Machine-learning estimates, not calculations

We ran surrogate HSE06 on a Br dopant on an O site complexed with a B dopant on a Cu site in cuprite (Cu2O) and found that its E_b ((B_Cu–Br_O)[0] from B_Cu[+1] + Br_O[-1], positive if bound) is 1.35 eV. When the (P_Si + Ge_Si) complex in low quartz (SiO2) is calculated with ML-predicted HSE06, the E_b ((Ge_Si–P_Si)[-1] from Ge_Si[0] + P_Si[-1], positive if bound) is 1.11 eV. When the (Sn_Hf + Ga_Hf) complex in zircon-type HfSiO4 is calculated with ML-HSE06, the E_b ((Ga_Hf–Sn_Hf)[+1] from Ga_Hf[+1] + Sn_Hf[0], positive if bound) is 0.07 eV. When the (S_O + Cl_O) complex in orthorhombic Si2N2O (No. 36) is calculated with ML-estimated HSE06, the E_b ((Cl_O–S_O)[+1] from Cl_O[+1] + S_O[0], positive if bound) is 0.12 eV.